Crystal; Space group; Theory; Remark; Result
a-AsTeS (atomic ratio As:Te:S = 9:9:82); -; ML-r²SCAN+D3; a learned potential made the glass; estimated gap without tail states 1.9 eV
Y3Rh4Zn(10-17) surface; R-3m; ML-DFT (r2SCAN); -; DFT-r2SCAN adsorption energy of atomic sulfur -3.0 eV